Compound, Space group, Case, Theory, Remark, Result
Ag1 Au3 O8 Sc4, "P6_3/mmc, No. 194", -, ML-DFT-r2SCAN, -, hole eff. mass 1.40 m₀
Si–a-Ta0.7Si0.3O1.43N0.61 interface, -, -, ML-r2SCAN with hybrid band edges, a learned potential made the glass; this method failed a lab check, "conduction band offset (CBO, Ta0.7Si0.3O1.43N0.61 minus Si) 0.44 eV"
Bi1 Mn1 Rb1, "P4/nmm, No. 129", "neutral vacant Bi site, Bi-rich", ML-r2SCAN+rVV10, -, formation energy E_f 3.12 eV
crystalline Os3Tc on amorphous HfSiO4 with 2 O/nm² between them, -, -, ML-DFT-r2SCAN, a learned potential made the glass; this method failed a lab check, gate electrode EWF 4.99 eV
Ba6 Cu9 O20 Y3(031) slab, "P-1, No. 2", -, ML-DFT-r2SCAN, -, work function Φ 4.14 eV
As4 Cu3 Mg2 Ta1, "P-42m, No. 111", -, ML-HSEsol, -, total (electronic + ionic) dielectric constant 11.9
rhombohedral TlSbTe2 (10-14) on a zircon-type TaBO4 (100) substrate, -, -, ML-r2SCAN+rVV10 with HSE06 band edges, -, VBO (TlSbTe2 relative to TaBO4) 4.06 eV
CrZrVO6, P42nm, (100) surface, "ML-BEEF-vdW, on RPBE's structures", -, BEEF-vdW oxygen adsorption energy E_ads 1.86 eV
Ge1 La12 Ni6, "Im-3, No. 204", -, ML-DFT-r2SCAN, -, bulk modulus 40.6 GPa
Mn1 S2 Sn1(10-14) slab, "R-3m, No. 166", -, ML-DFT-r2SCAN, -, surface energy σ 0.29 J/m²
Ge1 Hg1 Na2 Te4, "I-42m, No. 121", temperature: 300, ML-r2SCAN+rVV10, -, "lattice contribution to the thermal conductivity at 300 K (directional average, single isotope per element, r2SCAN + BTE) 0.42 W/(m·K)"
1L ZrS3/ZrSiS, -, -, ML-r2SCAN+rVV10 with HSE06 band edges, this method failed a lab check, barrier height ΦBn 0.24 eV
magnesium fluorotitanate (MgTiF6), "R-3, No. 148", -, "ML-r2SCAN, quasi-harmonic to first order", -, mean linear thermal expansion coefficient at 300 K from r2SCAN 26.6 ppm/°C
crystalline W3HfN4 in contact with a-ZrO2, -, -, ML-DFT-r2SCAN, a learned potential made the glass, unrelaxed Wad 1.53 J/m²
Ir(111) on SnO2-ended BaSnO3(001) (cubic perovskite structure), -, -, ML-r2SCAN+rVV10 with HSE06 band edges, -, barrier height ΦBn 0.39 eV
Au1 I6 Na2 Pd1, "P-1, No. 2", -, ML-DFT-HSE06, -, predicted energy band gap 0.80 eV
Pb1 S2 Ta1(0001) slab, "P6_3/mmc, No. 194", -, an ML model of the study of adsorption in HSE06+D4 (starting from r2SCAN's structures), -, H adsorption energy (HSE06+D4) 0.27 eV
Au2 Ca1 La1, "P4/mmm, No. 123", -, ML-DFT-r2SCAN, -, plasma energy 5.33 eV
O4 Ti2 V1(301) slab, "Imma, No. 74", from the bulk band edges, ML-DFT-HSE06, -, ionisation energy 3.82 eV
Mg2PN3, Cmc21, -, ML-DFT-r2SCAN, -, "lattice contribution to the thermal conductivity at 300 K (directional average, single isotope per element, r2SCAN + BTE) 29.2 W/(m·K)"
Ca2 F8 Po1, "Imm2, No. 44", -, ML-DFT-HSE06, -, predicted energy band gap 6.37 eV
In1 O6 Ra2 Ta1, "R-3m, No. 166", -, ML-DFT-r2SCAN, -, total (electronic + ionic) dielectric constant 28.3
PbCoGeO4, P21, (102) surface, ML-r2SCAN+U, -, surface energy σ 0.62 J/m²
yttrium(III) chloride (YCl3), "P6_3/m, No. 176", "(10-11) face, from the bulk band edges", ML-DFT-HSE06, -, ionisation energy 8.97 eV